Estimates, from a fitted model

# ML-estimated Young modulus [GPa]; ML-estimated bulk modulus [GPa]; ML-estimated volume per atom [Å³]
TlCo2O4 is 140, 168, 11.31
Zr2BN is 340, 209, 12.97
Mo0.7Hf0.3C is 420, 309, 10.83
Bi0.53Ho2.47NbO7 is 170, 142, 13.14
Li6NCl3 is 60, 34.9, 15.19
Ag2Se0.98S0.02 is 36, 67, 20.2
RbFeS2O8 is 62, 34.4, 14.19
Lu2NiAl3 is 150, 95, 18.36
Mn2AlC is 220, 137, 11.31
Si2As2O is 58, 37.5, 20.2
O17Pb4Re2Ti3 is 72, 65, 14.13
La3VO7 is 130, 100, 15.24
ErMnCu is 100, 81, 18.37
Ba0.92Ni4Sb7.58Sn4.42 is 110, 82, 23.5
MgSb4O11 is 230, 177, 11.32
monoclinic Ti2In2O7 (C2/m) is 150, 147, 13.15
AgSn2 is 44, 61, 23.9
Ba3LiAg is 18, 15.6, 42.5
SnFe3Se4 is 53, 39.7, 21.0
Ti0.44Zr0.56Ni2 is 220, 176, 13.27
CdTe6P4H4 is 23, 17.4, 24.2
orthorhombic EuDy2NbO7 (Cmcm) is 200, 151, 13.27
Ba2CoO6Sb is 150, 129, 13.59
Fe0.92Ni0.08 is 190, 148, 11.89